Crystal	Space group	Method	Bulk modulus B [GPa]
MgMoO12P3Ti	P1, no. 1	ML-r2SCAN+U	123
Al2S10Sn3SrZr2	P4/mmm, no. 123	ML-DFT (r2SCAN)	52
Hf2K6S14Se11	P4, no. 75	ML-DFT (r2SCAN)	17
NiCr3	P21/m	ML-DFT (r2SCAN)	119
MnNi4Pd	F-43m, no. 216	ML-DFT (r2SCAN)	183
Ni3Fe4(AsO4)6	P-1	ML-r2SCAN+U	113
CaHfRu2	Fm-3m, no. 225	ML-DFT (r2SCAN)	137
Ca2Ir5Pt4Ti4Zr	F-43m, no. 216	ML-DFT (r2SCAN)	181
AgAl2Ti	Fm-3m, no. 225	ML-DFT (r2SCAN)	118
Cs2Ge2O6Zn	C2/c, no. 15	ML-DFT (r2SCAN)	36
C2LaMn2	P4_2/mmc, no. 131	ML-DFT (r2SCAN)	124
La3Pt	I-4	ML-DFT (r2SCAN)	40
Ca3Mg2Sn4	C2/m, no. 12	ML-DFT (r2SCAN)	41
O5SiSrTi	C2/c, no. 15	ML-DFT (r2SCAN)	127
As2BaRe2	I4/mmm, no. 139	ML-DFT (r2SCAN)	86
KLi6UO6	R-3m	ML-r2SCAN+U	90
Al4Pt2Sc3Sr3Ti3	P4/mmm, no. 123	ML-DFT (r2SCAN)	61
MgMn5S6	C2/m, no. 12	ML-DFT (r2SCAN)	85
AsCu16Ge2NaS14	P-1, no. 2	ML-r2SCAN+rVV10	66
NbPt2SrZr	I-4m2, no. 119	ML-DFT (r2SCAN)	115
Al2IrLaLi3Pd2	C2/m, no. 12	ML-DFT (r2SCAN)	73
La2AuSi2	C2/m	ML-DFT (r2SCAN)	76
Ba5Sc3Ni2Sn4C	R3m	ML-DFT (r2SCAN)	39
VZn2Al5	I4/mmm	ML-DFT (r2SCAN)	102
Bi2FeTe4	R-3m	ML-DFT (r2SCAN)	30
Zr3ZnGa3	Cmcm	ML-DFT (r2SCAN)	119
AlAu8	I4/mmm, no. 139	ML-DFT (r2SCAN)	152
La11Zn9Ni9Pt6	Cmmm	ML-DFT (r2SCAN)	88
ScSr5S	P4/mmm	ML-DFT (r2SCAN)	19
Co5O8Os	F-43m, no. 216	ML-DFT (r2SCAN)	210
As4Ge3Se4Y8	P4/mmm, no. 123	ML-DFT (r2SCAN)	78
Cl3CsHg2	Cmcm, no. 63	ML-r2SCAN+rVV10	21